Surrogate-model predictions

Sc₂O₂S (0001)/MgB₉N (0001) junction
functional: estimated r2SCAN+rVV10
work of separation: 1.2 J/m²

Ce(001) on MoSi-ended Mo3Si(001) (A15 structure)
functional: estimated r2SCAN+rVV10
remark: this method has passed no lab check, and failed one on pairs that react
work of separation: 3.1 J/m²

Tb (101̄0)/InBO₃ (101̄4) junction
functional: estimated r2SCAN+rVV10
remark: this method failed a lab check: work of separation
work of separation: 3.1 J/m²

Ni₃C (101̄4)/RuTe₂ (100) junction
functional: estimated r2SCAN+rVV10
remark: this method failed a lab check: work of separation
work of separation: 2.3 J/m²

Ti (0001) on B-terminated W₂B (001) (CuAl2 structure)
functional: estimated r2SCAN+rVV10
remark: this method has passed no lab check, and failed one on pairs that react
work of separation: 5.7 J/m²

Pt (111)/trigonal SiO₂ (101̄1) junction
functional: estimated r2SCAN+rVV10
remark: this method failed a lab check: work of separation
work of separation: 2 J/m²

Ni (100)/VB (001) junction
functional: estimated r2SCAN+rVV10
work of separation: 5 J/m²

RbCaF₃ (100)/SrO (100) junction
functional: estimated r2SCAN+rVV10
work of separation: 0.7 J/m²

TiAl(101) on HfSi2(111) (C49 structure)
functional: estimated r2SCAN+rVV10
remark: this method has passed no lab check, and failed one on pairs that react
work of separation: 3.2 J/m²

R-3c LaAlO3(0001) on P63/mmc SrIn2P2(0001)
functional: estimated r2SCAN+rVV10
work of separation: 1 J/m²

LaSb (100)/BiF₃ (010) junction
functional: estimated r2SCAN+rVV10
remark: this method failed a lab check: work of separation
work of separation: 0.8 J/m²

P42/mnm IrO2(100) on P4/nmm HfSiS(001)
functional: estimated r2SCAN+rVV10
work of separation: 1.5 J/m²

Rh (110)/LaFeO₃ (100) junction
functional: estimated r2SCAN+rVV10
remark: this method failed a lab check: work of separation
work of separation: 1.9 J/m²

Fd-3m Gd2Sn2O7(110) on P21/m HfS3(001)
functional: estimated r2SCAN+rVV10
work of separation: 0.3 J/m²

Hf (0001)/Ge (100) junction
functional: estimated r2SCAN+rVV10
remark: this method failed a lab check: work of separation
work of separation: 3 J/m²

R3m NiS(02-21) on Pnma PdGe(111)
functional: estimated r2SCAN+rVV10
work of separation: 1.6 J/m²

Ir₂Si (001)/polar orthorhombic ZrO₂ (100) junction
functional: estimated r2SCAN+rVV10
remark: this method failed a lab check: work of separation
work of separation: 1.6 J/m²

Ca₃WO₆ (010)/InSb (110) junction
functional: estimated r2SCAN+rVV10
work of separation: 0.7 J/m²

ZrW₂ (110)/Si₃Ge (112) [diamond structure (110)] junction
functional: estimated r2SCAN+rVV10
remark: this method failed a lab check: work of separation
work of separation: 4.5 J/m²

TbZn (110)/Ni₃Sn₄ (001) junction
functional: estimated r2SCAN+rVV10
work of separation: 2.3 J/m²

TaSi₂ (0001)/CaZn₂As₂ (0001) junction
functional: estimated r2SCAN+rVV10
remark: this method failed a lab check: work of separation
work of separation: 1.6 J/m²

Pm-3m YPd3(111) on Pnma LaGaO3(110)
functional: estimated r2SCAN+rVV10
remark: this method failed a lab check: work of separation
work of separation: 1.7 J/m²

Pm-3n Nb3Sn(111) on P6/mmm LaCu2(0001)
functional: estimated r2SCAN+rVV10
work of separation: 3.7 J/m²

P63/mmc Dy(10-11) on I4/m Ta4N5(001)
functional: estimated r2SCAN+rVV10
work of separation: 3 J/m²

I4/mcm Fe2B(001) on I4/m Ti5Te4(110)
functional: estimated r2SCAN+rVV10
work of separation: 2.1 J/m²

SrTl (110)/Ba₂Nb₅O₉ (001) junction
functional: estimated r2SCAN+rVV10
work of separation: 1.1 J/m²

Pt₃Si (101̄)/Mg₂GeO₄ (110) junction
functional: estimated r2SCAN+rVV10
remark: this method failed a lab check: work of separation
work of separation: 2 J/m²

Li (100)/NbSe₂ (0001) junction
functional: estimated r2SCAN+rVV10
work of separation: 2.2 J/m²

Al₃Sc (111) on Al₂O₃ (011̄2) (corundum structure)
functional: estimated r2SCAN+rVV10
remark: this method failed a lab check: a work of adhesion's change between two substrates
work of separation: 1.3 J/m²

P63/mmc Ti2AlC(0001) on P63mc AlN(0001)A
functional: estimated r2SCAN+rVV10
remark: this method failed a lab check: work of separation
work of separation: 4.3 J/m²

Fe(110) on ReB2(11−20) (rhenium diboride structure)
functional: estimated r2SCAN+rVV10
remark: this method has passed no lab check, and failed one on pairs that react
work of separation: 4.8 J/m²

Fm-3m Na2Te(110) on P2/c InTaO4(010)
functional: estimated r2SCAN+rVV10
work of separation: 1 J/m²